Estimates, from a fitted model

compound | ML-estimated static dielectric constant ε(0)
Ba₄O₁₆Si₃Ti₃ is 28.7
Mg₀.₅₉Sr₀.₄₁MnO₃ is 18.5
Nb₂O₁₁Pb₆ (P1, no. 1) is 49.0
Ba₆Cr₂LiO₁₅Ta is 14.9
CoNb₂O₈Zr is 24.6
Tb4Dy3Nb3O18 is 22.6
BeDyHO₅Si is 9.5
Sr3Tb6SnO14 is 18.3